an ML model of a dielectric-dependent hybrid + spin-orbit coupling predicts that SrHf0.75Ti0.25O3/LaScO3 on SrSnO3(001) (remark: this method failed a lab check) has a valence band offset of SrHf0.75Ti0.25O3 with respect to LaScO3 of -0.22 eV.
an ML model of a dielectric-dependent hybrid + spin-orbit coupling gives the β-AlGaO3–β-(InxGa1−x)2O3 (x = 0.125) heterointerface, coherently strained to (001)-oriented β-In0.25Ga1.75O3 (remark: this method failed a lab check) a valence band offset of β-AlGaO3 with respect to β-In0.25Ga1.75O3 of -0.06 eV.